Surrogate-model predictions

## P6/mmm NdGa2(10-12) on P63/mcm Y5Ge3(10-10)
ML-predicted r2SCAN+rVV10 results
work of separation: 2.2 J m⁻²

## film of hexagonal NbN(10$\bar{1}$1) on Cu$_{3}$Au(100)
ML-predicted r2SCAN+rVV10 results
work of separation: 3.34 J m⁻²

## film of HfB$_{12}$(111) on TiGe$_{2}$(010)
ML-predicted r2SCAN+rVV10 results
work of separation: 3.39 J m⁻²

## film of Nb$_{2}$C(100) on Ta$_{2}$B(101)
ML-predicted r2SCAN+rVV10 results
work of separation: 4.24 J m⁻²

## Pm-3n Nb3Pt(100) on Pnnm PtGe2(010)
ML-predicted r2SCAN+rVV10 results
work of separation: 3.41 J m⁻²

## Pm-3m NiAl(110) on Fm-3m NaCl(110)
ML-predicted r2SCAN+rVV10 results
remark: this method failed a lab check: work of separation
work of separation: 0.38 J m⁻²

## Ce(111) deposited on B-terminated VB$_{2}$(0001)
ML-predicted r2SCAN+rVV10 results
remark: this method has passed no lab check, and failed one on pairs that react
work of separation: 4.48 J m⁻²

## Pm-3m RuAl(110) on C2/m Ga2O3(100)
ML-predicted r2SCAN+rVV10 results
remark: this method failed a lab check: work of separation
work of separation: 1.15 J m⁻²

## P-62m TaN(10-10) on Fm-3m Ag(110)
ML-predicted r2SCAN+rVV10 results
work of separation: 2.56 J m⁻²

## R-3m CdCN2(01-12) on P-3m1 SrMg2As2(10-11)
ML-predicted r2SCAN+rVV10 results
work of separation: 0.8 J m⁻²

## Cr(110) deposited on AlN(11$\bar{2}$0)
ML-predicted r2SCAN+rVV10 results
remark: this method failed its lab check
work of separation: 2.6 J m⁻²

## film of HgF$_{2}$(110) on LaGaO$_{3}$(100)
ML-predicted r2SCAN+rVV10 results
work of separation: 1.97 J m⁻²

## film of Sb$_{2}$Se$_{3}$(101) on BaMgF$_{4}$(010)
ML-predicted r2SCAN+rVV10 results
work of separation: 0.2 J m⁻²

## film of Rh$_{2}$P(100) on Pd$_{4}$Se(100)
ML-predicted r2SCAN+rVV10 results
work of separation: 3.58 J m⁻²

## film of FeSi(100) on YF$_{3}$(010)
ML-predicted r2SCAN+rVV10 results
work of separation: 0.7 J m⁻²

## film of Ti$_{2}$AlC(0001) on ThSe(100)
ML-predicted r2SCAN+rVV10 results
work of separation: 2.32 J m⁻²